Machine-learning estimates, not calculations

BN [P63/mmc], Ru migration by the interstitial mechanism, hexagonal, charge +1 by surrogate r²SCAN => migration barrier 0.46 eV
Cu2O [Pn-3m, #224], interstitial gallium diffusion, cuprite, triply positive by ML-estimated HSE06 => migration barrier 0.52 eV
Al2O3 [R-3c, #167], interstitial phosphorus diffusion, corundum, singly positive by ML-estimated r²SCAN => migration barrier 2.06 eV
Si3N4 [P63/m], Mn migration by the interstitial mechanism, β-phase, charge +1 by estimated r²SCAN => migration barrier 0.22 eV
SiGe [F-43m, #216], interstitial aluminum diffusion, ordered zinc-blende, singly negative by estimated r²SCAN => migration barrier 1.09 eV
GaAs, interstitial tantalum diffusion, net charge +5 by estimated HSE06 => migration barrier 2.67 eV
SnO [P4/nmm, #129], interstitial manganese diffusion, tetragonal, doubly positive by ML-predicted r²SCAN => migration barrier 0.64 eV
SiC [F-43m], N migration by the vacancy mechanism, 3C, on Si's site, paired with a vacancy of Si, charge 0 by ML-HSE06 => migration barrier 6.7 eV
YF3 [Pnma, #62], fluorine-vacancy-assisted migration of fluorine-site iodine, orthorhombic, singly positive by ML-predicted r²SCAN => migration barrier 1.68 eV
Au, gold-vacancy-assisted migration of gold-site beryllium by estimated r²SCAN => migration barrier 0.5 eV
ZnS [F-43m, #216], zinc-vacancy-assisted migration of zinc-site niobium, zinc-blende, singly positive by ML-estimated r²SCAN => migration barrier 1.69 eV
BeO [P6_3mc, #186], interstitial titanium diffusion, wurtzite, doubly positive by ML-r²SCAN => migration barrier 1.28 eV
Si [Fd-3m], As migration by the interstitial mechanism, diamond-cubic, charge +3 by surrogate r²SCAN => migration barrier 1.18 eV
MgO, magnesium-vacancy-assisted migration of magnesium-site antimony, singly positive by ML-estimated r²SCAN => migration barrier 3.35 eV
LiTaO3 [R3c], Te migration by the vacancy mechanism, rhombohedral, on O's site, paired with a vacancy of O, charge +2 by ML-r²SCAN => migration barrier 2.77 eV
BAs [F-43m, #216], interstitial cadmium diffusion, zinc-blende, doubly positive by ML-predicted HSE06 => migration barrier 1.35 eV
La2O3 [P-3m1], As migration by the vacancy mechanism, hexagonal, on O's site, paired with a vacancy of O, charge -1 by ML-HSE06 => migration barrier 2.96 eV
ZnTe, zinc-vacancy-assisted migration of zinc-site tantalum, doubly negative by ML-estimated r²SCAN => migration barrier 1.57 eV
Y3Al5O12 [Ia-3d, #230], interstitial ruthenium diffusion, garnet, doubly positive by estimated r²SCAN => migration barrier 1.47 eV
NiSi2 [Fm-3m], I migration by the vacancy mechanism, fluorite-type, on Ni's site, paired with a vacancy of Ni by estimated r²SCAN => migration barrier 3.22 eV
In2O3 [Ia-3, #206], interstitial gallium diffusion, bixbyite, singly positive by ML-r²SCAN => migration barrier 1.18 eV
HfO2 [P21/c], Ru migration by the interstitial mechanism, monoclinic, charge +4 by ML-predicted HSE06 => migration barrier 3.22 eV
ZrO2 [P4_2/nmc, #137], interstitial palladium diffusion, tetragonal, net charge 0 by ML-predicted r²SCAN => migration barrier 1.35 eV
GaSb, interstitial phosphorus diffusion, singly positive by estimated r²SCAN => migration barrier 0.57 eV